Estimated by a model fitted to DFT

film of Mo3Ge(100) on Co2FeAl(111) | ML-predicted r2SCAN+rVV10 | work of interfacial separation 4.69 J/m²
P63/mmc Mg(10-11) on I41/amd Mo2N(100) | ML-predicted r2SCAN+rVV10 | work of interfacial separation 2.56 J/m²
film of Zr5Te4(110) on cubic ZnS(100) | ML-predicted r2SCAN+rVV10 (remark: this method failed a lab check: work of separation) | work of interfacial separation 0.83 J/m²
film of Nb3B2(111) on NbBO4(110) | ML-predicted r2SCAN+rVV10 (remark: this method failed a lab check: work of separation) | work of interfacial separation 2.47 J/m²
film of CuInTe2(110) on SnTe(110) | ML-predicted r2SCAN+rVV10 | work of interfacial separation 0.63 J/m²
P-3m1 CaI2(0001) on Fm-3m AgBr(100) | ML-predicted r2SCAN+rVV10 | work of interfacial separation 0.27 J/m²